A fitted model's guesses for possibly hypothetical materials (not simulated directly):

Al(OH)₂I·2H₂O in C2/c / ML-r2SCAN+rVV10 (remark: without LO-TO splitting) / highest Γ-point phonon frequency 3767 cm-1
CaZn₂Si₂(101) surface in I4/mmm / ML-DFT (r2SCAN) / work function φ 2.85 eV
Dy3InC in Pm-3m / ML-DFT (r2SCAN) / intrinsic resistivity at 300 K 63 μΩ cm
CaBe₅P₄ in P2/m / ML-DFT (r2SCAN) (remark: without LO-TO splitting) / highest Γ-point phonon frequency 604 cm-1
MoCo(001) surface in Pmma / ML-RPBE / DFT-RPBE adsorption energy E_ads of C 1.47 eV
Pt₃Ge₂(100)/Pd(110), fit 2 / ML-r2SCAN+rVV10 (remark: this method failed a lab check) / work of separation W_sep 3.74 J m⁻²
melt-quenched amorphous SiO₂-GeO₂-Al₂O₃-CaO (molar ratio 43.3:34.4:11.1:11.1) / ML-DFT (r2SCAN) (remark: a learned potential made the glass) / total dielectric constant (electronic + ionic) 6.09
amorphous Si36Ga5Te59 / an ML model of a learned potential / mass density 4.20 g cm⁻³
VO(PO4) in Ama2, (001) surface / ML-DFT (r2SCAN) / E_vac − E_VBM 8.51 eV
V₃Si in Pm-3n, vanadium vacancy hopping, path: the easiest / ML-r2SCAN on a learned potential's paths / migration barrier Em 0.53 eV
Si₂Sb₂O(AsO₄)₂(010) surface in P2₁/c / ML-DFT (PBEsol) / E_vac − E_VBM 5.94 eV
PdGe₂Ga₄ in I4/mmm / ML-DFT (r2SCAN) / K0 82 GPa
GaPtCd(013) surface in Imm2 / ML-DFT (r2SCAN) / surface formation energy 0.95 J m⁻²
MgPd in Pm-3m, (100) surface / ML-DFT (r2SCAN) / adsorption energy E_ads of H at the r2SCAN level -0.46 eV
fcc Pt, dilute Al impurity / ML-DFT (r2SCAN) / E_sol relative to the pure solute element -2.96 eV
PbAl₂S₄ in Cccm / ML-r2SCAN and r2SCAN+rVV10 / electronic dielectric constant 6.00
Al₆Ni₁₈BP₂ in Cm, interchange of one Al atom and one Ni atom, charge: 0 / ML-DFT (r2SCAN) / swap energy ΔE_swap for two nearby atoms 0.63 eV
Cs₅InTe₄ in I222 / ML-r2SCAN+rVV10 / electron effective mass m* 0.45 m_e
TaNi3 on Si(111), with segregated Se / ML-r2SCAN with HSE06 band edges (remark: this method failed a lab check) / Schottky barrier to the conduction band 0.44 eV
amorphous hafnium aluminum titanium oxide (Hf₀.₅₃Al₀.₃₅Ti₀.₁₂O₁.₈₂₅) / ML-r2SCAN+rVV10 (remark: a learned potential made the glass) / energy of formation ΔEf -3.52 eV atom⁻¹
TlAlCl₆ in P-1 / ML-hybrid DFT (HSE06) / estimated E_gap 2.80 eV
Re(0001) on BN(0001) (layered boron nitride structure) / ML-r2SCAN+rVV10 (remark: this method failed a lab check) / work of separation W_sep 0.62 J m⁻²
Ca₂InPbTe₄(101) surface in I4/mmm / ML-r2SCAN+rVV10 / surface formation energy 0.47 J m⁻²
Sr3SnS4 in I-43m, (110) surface / ML-DFT (r2SCAN) / E_vac − E_VBM 4.19 eV